{"compound": "non-crystalline Ba0.53Si0.26In0.21Ox", "method": "ML-r2SCAN+rVV10", "remark": "a learned potential made the glass", "density [g/cm³]": 5.14}
{"compound": "amorphous Y14.5Al14.1Hf9.5O61.9", "method": "ML-r2SCAN+rVV10", "remark": "a learned potential made the glass", "density [g/cm³]": 5.78}
{"compound": "amorphous Hf4Si", "method": "ML-DFT-r2SCAN", "remark": "a learned potential made the glass", "density [g/cm³]": 12.67}
{"compound": "amorphous calcium-scandium-silver-sulfur (39 at.% Ca, 36 at.% Sc, 17 at.% Ag and 8 at.% S)", "method": "ML-r2SCAN+rVV10", "remark": "a learned potential made the glass", "density [g/cm³]": 3.12}
{"compound": "amorphous La17.3Ta9.7Ti7.6O65.4", "method": "ML-r2SCAN+rVV10", "remark": "a learned potential made the glass", "density [g/cm³]": 6.44}
{"compound": "amorphous indium-germanium-selenium-sulfur (10 at.% In, 18 at.% Ge, 49 at.% Se and 23 at.% S)", "method": "ML-r2SCAN+rVV10", "remark": "a learned potential made the glass", "density [g/cm³]": 4.04}
{"compound": "amorphous Nb47Ti35Si18 oxide", "method": "ML-r2SCAN+rVV10", "remark": "a learned potential made the glass", "density [g/cm³]": 3.83}
{"compound": "amorphous La18In14.6Mg9.2O58.2", "method": "ML-r2SCAN+rVV10", "remark": "a learned potential made the glass", "density [g/cm³]": 5.97}